Estimates from a network trained on simulations for real and hypothetical materials (not simulated directly)

According to ML-r2SCAN, a (110) slab of FeZnNbLa2Ge4 (Fmmm, No. 69) has an E_surf of 1.16 J m⁻². According to ML-HSE06 with spin–orbit coupling, the interface of In0.1875Ga0.8125As0.25Sb0.75 with In0.4375Ga0.5625As0.3125Sb0.6875, coherently strained to (110)-oriented GaSb (remark: this method failed a lab check) has a conduction-band offset (In0.4375Ga0.5625As0.3125Sb0.6875 minus In0.1875Ga0.8125As0.25Sb0.75) of -0.02 eV. According to ML-r2SCAN, a (01-1) slab of HfPbSiO5 (P-1, No. 2) has an ionization potential of 6.57 eV. At the ML-RPBE level, the (106) surface of Sc2ZrRu (P4/mmm) shows a RPBE ΔE_ads(*H) of -0.93 eV. According to ML-r2SCAN, Nb4Ta2ScRb3O18 (I-42d, No. 122) has an electronic part of the relative permittivity at the r²SCAN level of 4.46. According to ML-DD-RSH-CAM, a tungsten antisite on the tellurium site (W_Te) in Tl4Bi2Te2W3O18 (P-1, No. 2) (remark: further charges may be stable) has a (0/−1) charge transition level above the VBM of 3.51 eV. At the ML-r2SCAN, from the Fermi surface level, Zn7PdY2 (P-4m2, No. 115) shows a mean plasma energy ħω_p of 5.69 eV. According to ML-r2SCAN+rVV10, Be2BPN4 (I-42m) has a modulus of rigidity of 240 GPa.